Approximate values from a learned model for real and hypothetical materials

ML-HSE06, on the structure from r²SCAN+U predicts that Ce₇O₁₃ (Cm, no. 8) has a clamped-ion dielectric permittivity ε(∞) of 5.69.

ML-r2SCAN meta-GGA predicts that Sr₁₆Cu₈O₂₃ (P-1, no. 2) (300 K) has a lattice thermal conductivity κ_pure of isotopically pure material of 3.6 W/mK.